the GaP0.5625As0.4375–Al0.4375Ga0.5625As0.3125Sb0.6875 heterointerface (substrate: InP(001)) was studied in ML-HSE06 + SOC (remark: this method failed a lab check), where its barrier height for holes going from the first layer to the second layer equals -0.35 eV. Within ML-HSE, KBaVS4 [No. 11] is found to have a predicted band gap of 2.45 eV. InGa3As3P [No. 31] (at 300 kelvin) was studied in ML-r2SCAN+rVV10, where its lattice thermal conductivity without isotope scattering equals 25.5 W m⁻¹ K⁻¹. Within ML-r2SCAN+rVV10, C22H12Cl2 [P21/c] is found to have a ΔHf of 0.03 eV per atom. C8H10FNO4 [No. 5] was studied in ML-r2SCAN+rVV10, where its electron effective mass equals 6.6 m0. Within ML-r²SCAN, a BeSr/amorphous Al2O3 gate stack (remark: a learned potential made the glass) is found to have an unrelaxed work of adhesion of 2.45 J m⁻². Within ML-r²SCAN, Sr2AsO3N [No. 62] is found to have an effective hole mass of 1.85 m0. Within ML-r²SCAN, the TiVGeC (20-21) surface [No. 187] is found to have a ΔE_ads(OH) at the r²SCAN level of -1.50 eV. bilayer AgC2S2O6F6 was studied in ML-r2SCAN+rVV10 (remark: this method failed a lab check), where its work of separation equals 0.157 J m⁻². the Sn0.0625Ge0.9375–In0.3125Al0.6875As0.75P0.25 heterointerface (substrate: Ge(001)) was studied in ML-HSE06 + SOC (remark: this method failed a lab check), where its barrier height for electrons going from the first layer to the second layer equals 0.20 eV. ZnHfP2 [I-42d] was studied in ML-HSE, where its high-frequency dielectric constant ε∞ equals 9.3. amorphous 60Nb2O5–21.8Ta2O5–18.2ZrO2 (mol%) was studied in ML-r2SCAN+rVV10 (remark: a learned potential made the glass), where its ΔEf equals -2.96 eV per atom.